Machine-learning estimates, not calculations

Sn on Ga's site next to interstitial Li in wurtzite GaN in P63mc was studied in surrogate hybrid DFT (HSE06) (remark: shallow levels aren't counted), where its charge-state transition level (0/+2) referenced to the VBM equals 3.04 eV.
The Ga(Mo)-Zr(Mo) complex in 2H-molybdenum(IV) sulfide in P63/mmc was studied in ML-predicted hybrid DFT (HSE06) (remark: shallow levels aren't counted), where its charge-state transition level (-3/-2) referenced to the VBM equals 1.15 eV.
Within ML-predicted DFT (r2SCAN), Cu(i) migration in Si (elemental silicon) (q = -1) is found to have a migration barrier of 0.51 eV.
Ti on Ga's site next to Zn on Ga's site in InGaZnO4 in P2/m (an ordered alloy) was studied in ML-estimated hybrid DFT (HSE06) (remark: shallow levels aren't counted), where its charge-state transition level (0/+1) referenced to the VBM equals 0.25 eV.
Mo migration by the vacancy mechanism in SiC in F-43m (3C, on Si's site, paired with a vacancy of Si, charge +1) was studied in ML-DFT (r2SCAN), where its migration barrier equals 5.64 eV.
Within estimated hybrid DFT (HSE06), the Cu(Ga)-v(P) complex in GaP (gallium(III) phosphide) is found to have a binding energy of the complex (Cu(Ga)⁻² + v(P)⁰ ⇌ (Cu(Ga)–v(P))⁻², > 0 is attractive) of 0.99 eV.
Sb(i) migration in tetragonal zirconium oxide (q = +3) was studied in ML-DFT (r2SCAN), where its migration barrier equals 1.87 eV.
Ge on Si's site next to a vacancy of Hf in HfSiO4 in I41/amd was studied in ML-predicted hybrid DFT (HSE06), where its binding energy of the complex (Ge(Si)⁰ + v(Hf)⁻⁴ ⇌ (Ge(Si)–v(Hf))⁻⁴, > 0 is attractive) equals 0.19 eV.